# Properties predicted by machine learning for real and hypothetical materials (not calculations)

| compound | space group | system | method | remark | result |
|---|---|---|---|---|---|
| CuY2Sc | P4/mmm, #123 | - | ML-r2SCAN | - | maximum integrated spin magnetization within an atomic sphere 0.6 Bohr magnetons |
| Sr4As4O11 | Ccce, #68 | - | ML-r²SCAN+U and HSE06 | - | reflectivity below the band gap 0.09 |
| V2MnAl | P4_2/mmc, #131 | - | ML-r2SCAN | - | lowest unscreened intraband plasma energy over electric-field directions 2.1 eV |
| Ba32LaSn7Bi8 | P-62m, #189 | - | ML-r²SCAN+rVV10 | - | interband contribution to ε2 at 3 eV 10 |
| Y2Zn3B4Os4Au | R-3m | - | ML-PBEsol | - | magnetic moment per atom 0.00 Bohr magnetons per atom |
| Au3TiTe4 | P-43m | - | ML-r2SCAN | - | interband contribution to ε2 at 1.25 eV 3.6 |
| Zr10NbCoPd8 | P4mm | - | ML-r2SCAN | - | lowest unscreened intraband plasma energy over electric-field directions 2.7 eV |
| zinc metatitanate | R3c, #161 | Ti_{i}, at the chemical potential limit most favorable to the defect | ML-r²SCAN with HSE06 band edges | further charges may be stable | charge-state +2 formation energy (EF at the VB maximum) -3.4 eV |
| Na2CdCl4 | Pbam, #55 | - | ML-r²SCAN+rVV10 | - | predicted V(dE_g/dV) -0.9 eV |
| amorphous Zn74W16Se10 oxide | - | - | ML-r²SCAN with HSE06's shift | a learned potential made the glass; this method failed a lab check | n (λ = 633 nm) 1.98 |
| non-crystalline Fe–Ni–Mg–B (62 at.% Fe, 12 at.% Ni, 8 at.% Mg and 18 at.% B) | - | - | ML-r2SCAN | a learned potential made the glass | mean coordination number 12 |
| SiCdAsN | Pmm2, #25 | - | ML-r²SCAN + SOC | - | spin splitting of the valence band 0.8 meV |
| CsGaPBr | P3m1 | - | ML-r2SCAN | - | effective hole mass along the crystallographic c axis 5 m_e |
| RaB4S7(210) | Pmn2_1, #31 | - | ML-r²SCAN+rVV10 | - | filled surface-state level above Ev 0.43 eV |
| NaTbGe2O6 | C2/c, #15 | - | ML-r2SCAN | 4f moments left out | magnetic moment per atom 0.00 Bohr magnetons per atom |
| AsN3 | Pm, #6 | at T = 300 K | ML-r²SCAN+rVV10 | - | κL at 100 nm grain size 8 W m-1 K-1 |